According to ML-r²SCAN+rVV10, monolayer Bi2Te3 on Ru(11-20) has an unrelaxed separation energy per unit area of 4.1 J m-2. At the ML-r²SCAN+rVV10 level, monolayer PdSe2 on TaS2 shows an unrelaxed separation energy per unit area of 0.3 J m-2. At the ML-r²SCAN+rVV10 level, 1L antimonene in contact with Zn (0001) shows an unrelaxed separation energy per unit area of 0.5 J m-2. At the ML-r²SCAN+rVV10 level, 1L ZrS2 in contact with NiSi2 (111) shows an unrelaxed separation energy per unit area of 0.7 J m-2. At the ML-r²SCAN+rVV10 level, 1L Bi2Se3 in contact with Pb (110) shows an unrelaxed separation energy per unit area of 0.5 J m-2. At the ML-r²SCAN+rVV10 level, 1L MoTe2 in contact with Nb2CS2 shows an unrelaxed separation energy per unit area of 0.4 J m-2. According to ML-r²SCAN+rVV10, 1L ZrSe2 in contact with W (110) has an unrelaxed separation energy per unit area of 1.8 J m-2. According to ML-r²SCAN+rVV10, 1L GaSe in contact with Cd (0001) has an unrelaxed separation energy per unit area of 0.3 J m-2.